Learned estimates of DFT results for known or invented materials (not simulated directly).

ML-r²SCAN run on Re dissolved in Cu at 900 K finished: grain boundary segregation free energy = -0.26 eV
ML-r²SCAN run on Hg dissolved in Ir at 500 K finished: grain boundary segregation free energy = -1.02 eV
ML-r²SCAN run on C dissolved in Mo at 700 K finished: grain boundary segregation free energy = -2.24 eV
ML-r²SCAN run on carbon in hexagonal close-packed cobalt at 600 K finished: grain boundary segregation free energy = -0.56 eV
ML-r²SCAN run on Br in Cu at 800 K finished: grain boundary segregation free energy = -1.10 eV
ML-r²SCAN run on W dissolved in Al at 750 K finished: grain boundary segregation free energy = -0.35 eV
ML-r²SCAN run on B dissolved in Pd at 550 K finished: grain boundary segregation free energy = -0.35 eV
ML-r²SCAN run on Zr dissolved in Au at 600 K finished: grain boundary segregation free energy = -0.20 eV